ML-r²SCAN with HSE06's shift predicts that glassy (BaO)₀.₅₉(GeO₂)₀.₄₁ (remark: a learned potential made the glass; this method failed a lab check) has a refractive index at 633 nm of 1.825.
ML-DD-r²SCANH with spin-orbit coupling predicts that As1 La1 O4 (#14) has an excess of the least direct gap over the band gap by DD-r2SCANH of 0.045 eV.
ML-r²SCAN+U gives Co2 O8 Ra1 V2 (#142) a lead of parallel spins over the best other order of -5 meV per magnetic atom.
ML-r²SCAN+rVV10 and r²SCAN predicts that Ba1 Mg1 N1 Sb1 Sr1 (#36) has a hole polaron binding of 38 meV.
ML-r²SCAN predicts that Ca8 Co3 Ni1 Pt1 (#12) has a highest plasma frequency of 2.13 eV.
ML-r²SCAN+rVV10, against HSE06's band edges gives Bi incorporated on the Te sublattice in In1 Li1 Te2 (#122) a defect's deepest level, from the nearer band edge of 1.02 eV.
ML-r²SCAN gives Ca2 Ga1 Zn4 (#11) a reflectance (650 nm) of 65.4 %.
ML-r²SCAN gives Ca1 Hf1 Ir1 O6 (#163) a largest atomic moment of 1.16 μB.